According to an ML model of a dielectric-dependent hybrid+SOC, K0.5Na0.5TaO3/KTaO3 on Ba0.5Ca0.5TiO3(001) (remark: this method failed a lab check) has a valence band step from KTaO$_3$ to K$_{0.5}$Na$_{0.5}$TaO$_3$ of 0.00 eV.

According to an ML model of a dielectric-dependent hybrid+SOC, a KTaO$_3$/YLuO$_3$ heterostructure, pseudomorphic on LaAl$_{0.25}$Sc$_{0.75}$O$_3$(001) (remark: this method failed a lab check) has a valence band step from YLuO$_3$ to KTaO$_3$ of -0.38 eV.

At the ML model of a dielectric-dependent hybrid+SOC level, a β-Al$_{0.75}$In$_{0.5}$Ga$_{0.75}$O$_3$/β-AlIn$_x$Ga$_{1-x}$O$_3$ (x = 0.25) heterostructure, pseudomorphic on β-Al$_{1.25}$Ga$_{0.75}$O$_3$(010) (remark: this method failed a lab check) shows a valence band step from β-AlIn$_{0.25}$Ga$_{0.75}$O$_3$ to β-Al$_{0.75}$In$_{0.5}$Ga$_{0.75}$O$_3$ of 0.18 eV.

At the ML model of a dielectric-dependent hybrid+SOC level, a β-(In$_x$Ga$_{1-x}$)$_2$O$_3$ (x = 0.125)/β-AlGaO$_3$ heterostructure, pseudomorphic on β-AlIn$_{0.5}$Ga$_{0.5}$O$_3$(010) (remark: this method failed a lab check) shows a valence band step from β-AlGaO$_3$ to β-In$_{0.25}$Ga$_{1.75}$O$_3$ of -0.04 eV.

At the ML model of a dielectric-dependent hybrid+SOC level, a β-(Al$_x$Ga$_{1-x}$)$_2$O$_3$ (x = 0.125)/β-Al$_{0.75}$In$_{0.5}$Ga$_{0.75}$O$_3$ heterostructure, pseudomorphic on β-Al$_{0.5}$In$_{0.25}$Ga$_{1.25}$O$_3$(010) (remark: this method failed a lab check) shows a valence band step from β-Al$_{0.75}$In$_{0.5}$Ga$_{0.75}$O$_3$ to β-Al$_{0.25}$Ga$_{1.75}$O$_3$ of 0.00 eV.

At the ML model of a dielectric-dependent hybrid+SOC level, a β-Al$_{1.25}$In$_{0.5}$Ga$_{0.25}$O$_3$/β-(Al$_x$Ga$_{1-x}$)$_2$O$_3$ (x = 0.375) heterostructure, pseudomorphic on β-Al$_{0.25}$Ga$_{1.75}$O$_3$(010) (remark: this method failed a lab check) shows a valence band step from β-Al$_{0.75}$Ga$_{1.25}$O$_3$ to β-Al$_{1.25}$In$_{0.5}$Ga$_{0.25}$O$_3$ of -0.15 eV.

According to an ML model of a dielectric-dependent hybrid+SOC, a LaYO$_3$/SrHfO$_3$ heterostructure, pseudomorphic on KTa$_{0.5}$Nb$_{0.5}$O$_3$(001) (remark: this method failed a lab check) has a valence band step from SrHfO$_3$ to LaYO$_3$ of 0.47 eV.

According to an ML model of a dielectric-dependent hybrid+SOC, a β-AlGaO$_3$/β-Al$_{1.5}$In$_{0.25}$Ga$_{0.25}$O$_3$ heterostructure, pseudomorphic on β-In$_{0.25}$Ga$_{1.75}$O$_3$(001) (remark: this method failed a lab check) has a valence band step from β-Al$_{1.5}$In$_{0.25}$Ga$_{0.25}$O$_3$ to β-AlGaO$_3$ of 0.20 eV.

At the ML model of a dielectric-dependent hybrid+SOC level, a β-AlGaO$_3$/β-AlIn$_x$Ga$_{1-x}$O$_3$ (x = 0.25) heterostructure, pseudomorphic on β-Al$_{1.5}$Ga$_{0.5}$O$_3$(−201) (remark: this method failed a lab check) shows a valence band step from β-AlIn$_{0.25}$Ga$_{0.75}$O$_3$ to β-AlGaO$_3$ of -0.24 eV.

According to an ML model of a dielectric-dependent hybrid+SOC, a β-Al$_{0.75}$In$_{0.5}$Ga$_{0.75}$O$_3$/β-(Al$_x$Ga$_{1-x}$)$_2$O$_3$ (x = 0.125) heterostructure, pseudomorphic on β-Al$_{0.25}$In$_{0.25}$Ga$_{1.5}$O$_3$(010) (remark: this method failed a lab check) has a valence band step from β-Al$_{0.25}$Ga$_{1.75}$O$_3$ to β-Al$_{0.75}$In$_{0.5}$Ga$_{0.75}$O$_3$ of -0.02 eV.

At the ML model of a dielectric-dependent hybrid+SOC level, a LaAl$_x$Lu$_{1-x}$O$_3$ (x = 0.5)/YInO$_3$ heterostructure, pseudomorphic on GdScO$_3$(001) (remark: this method failed a lab check) shows a valence band step from YInO$_3$ to LaAl$_{0.5}$Lu$_{0.5}$O$_3$ of 0.09 eV.

At the ML model of a dielectric-dependent hybrid+SOC level, a β-Al$_{1.25}$In$_{0.5}$Ga$_{0.25}$O$_3$/β-AlIn$_x$Ga$_{1-x}$O$_3$ (x = 0.25) heterostructure, pseudomorphic on β-Ga$_2$O$_3$(010) (remark: this method failed a lab check) shows a valence band step from β-AlIn$_{0.25}$Ga$_{0.75}$O$_3$ to β-Al$_{1.25}$In$_{0.5}$Ga$_{0.25}$O$_3$ of -0.07 eV.